Surrogate-model predictions

Compound; System; Functional; Migration barrier [eV]
rutile TiO2; migration of the molybdenum interstitial, +2 charge state; ML-estimated HSE06; 1.69
4H-SiC; diffusion of silicon-site copper via silicon vacancies, +2 charge state; estimated HSE06; 4.55